BiGaGe7O18 [P-1], Ga on Ge's site | ML-r2SCAN with HSE06 band edges (remark: further charges may be stable) | transition level above valence band (0/-1): 0.7 eV
monoclinic Bi2F2O9Rb2Se3 [Cm], N substituting for O | ML-r2SCAN with HSE06 band edges (remark: further charges may be stable) | transition level above valence band (0/-1): 1.5 eV
wurtzstannite Cu2Se4SiZn, missing Cu atom | ML-r2SCAN with HSE06 band edges (remark: further charges may be stable) | transition level above valence band (0/-1): 0.1 eV
orthorhombic Cl9Fr5Nb2S4 [Immm], missing Nb atom | ML-DD-RSH-CAM (remark: further charges may be stable) | transition level above valence band (0/-1): 1.4 eV
monoclinic ordered Al2.5Ga1.5WN6 [C2], Ga-on-N antisite defect | ML-DFT-HSE06 (remark: further charges may be stable) | transition level above valence band (0/-1): 3.0 eV
orthorhombic Mg2S2SeZn [Cmc21], Li substituting for Zn | ML-DD-RSH-CAM (remark: further charges may be stable) | transition level above valence band (0/-1): 1.2 eV
hexagonal InP [P63mc], W substituting for In | ML-DFT-HSE06 (remark: further charges may be stable) | transition level above valence band (0/-1): 1.6 eV
cubic Li3S4Ta [P-43m], Li-on-Ta antisite defect | ML-r2SCAN+rVV10 with HSE06 band edges (remark: further charges may be stable) | transition level above valence band (0/-1): 2.2 eV
triclinic Se22W7 [P1], missing Se atom | ML-DFT-HSE06 (remark: further charges may be stable) | transition level above valence band (0/-1): 1.2 eV
BeAl2S4 [R-3m], Be on Al's site | ML-DD-RSH-CAM (remark: further charges may be stable) | transition level above valence band (0/-1): 0.8 eV
Al4In2IrS8 [Cm], N on S's site | ML-DFT-HSE06 (remark: further charges may be stable) | transition level above valence band (0/-1): 0.3 eV
orthorhombic Ba5Sb4 [Cmce], Sn substituting for Sb | ML-r2SCAN+rVV10 with HSE06 band edges (remark: further charges may be stable) | transition level above valence band (0/-1): 0.1 eV
orthorhombic ordered Sr0.5Ca0.5AgP [Pmc21], missing Ag atom | ML-DFT-HSE06 (remark: further charges may be stable) | transition level above valence band (0/-1): 0.0 eV
monoclinic Ac2BaBi2Ga2O10 [C2/m], missing Ga atom | ML-r2SCAN with HSE06 band edges (remark: further charges may be stable) | transition level above valence band (0/-1): 1.0 eV
phenakite-type Li2MoO4, N substituting for O | ML-DFT-HSE06 (remark: further charges may be stable) | transition level above valence band (0/-1): 2.9 eV
orthorhombic AgInS5Zn3 [C2221], Ag-on-In antisite defect | ML-DFT-HSE06 (remark: further charges may be stable) | transition level above valence band (0/-1): 0.6 eV
rhombohedral Ag4AsS8Y3 [R-3m], Ni substituting for Ag | ML-DFT-HSE06 (remark: further charges may be stable) | transition level above valence band (0/-1): 1.0 eV
Ca3MoN4 [Pmn21], N on Mo's site | ML-r2SCAN with HSE06 band edges (remark: further charges may be stable) | transition level above valence band (0/-1): 2.2 eV
Ba2MgSi2O7 [C2/c], Al on Si's site | ML-r2SCAN with HSE06 band edges (remark: further charges may be stable) | transition level above valence band (0/-1): 1.7 eV
L-FMg2N, N-on-F antisite defect | ML-r2SCAN with HSE06 band edges (remark: further charges may be stable) | transition level above valence band (0/-1): 1.2 eV
monoclinic ordered MgSiAs0.5P1.5 [C2], Te substituting for As | ML-DFT-HSE06 (remark: further charges may be stable) | transition level above valence band (0/-1): 2.0 eV
tetragonal As2GeMg [I-42d], Ge-on-As antisite defect | ML-DFT-HSE06 (remark: further charges may be stable) | transition level above valence band (0/-1): 0.6 eV
tetragonal Cu2O2Sr [I41/amd], interstitial H | ML-DFT-HSE06 (remark: further charges may be stable) | transition level above valence band (0/-1): 2.2 eV
cation-ordered rock-salt Li3NbO4, Cl substituting for O | ML-r2SCAN with HSE06 band edges (remark: further charges may be stable) | transition level above valence band (0/-1): 4.8 eV
orthorhombic B2Ca3N4 [Pnnm], C substituting for N | ML-DFT-HSE06 (remark: further charges may be stable) | transition level above valence band (0/-1): 1.4 eV
monoclinic As3InO9 [Cc], missing In atom | ML-r2SCAN with HSE06 band edges (remark: further charges may be stable) | transition level above valence band (0/-1): 1.9 eV
Cu2ZnGeTe3S [Cm], Zn vacancy | ML-r2SCAN+rVV10 with HSE06 band edges (remark: further charges may be stable) | transition level above valence band (0/-1): 0.0 eV
tetragonal ordered KMg0.75Zn0.25As [P-42m], Cr substituting for K | ML-r2SCAN+rVV10 with HSE06 band edges (remark: further charges may be stable) | transition level above valence band (0/-1): 1.4 eV
CsErCdTe3 [Cmcm], Fe on Er's site | ML-r2SCAN+rVV10 with HSE06 band edges (remark: further charges may be stable; 4f levels left out) | transition level above valence band (0/-1): 0.7 eV
monoclinic In2SbSe2 [C2/m], missing Se atom | ML-DFT-HSE06 (remark: further charges may be stable) | transition level above valence band (0/-1): 0.9 eV
Li4WO5 [P-1], interstitial H | ML-DD-RSH-CAM (remark: further charges may be stable) | transition level above valence band (0/-1): 5.9 eV
Sn3TiO8 [I-42m], Ti on Sn's site | ML-DD-RSH-CAM (remark: further charges may be stable) | transition level above valence band (0/-1): 4.6 eV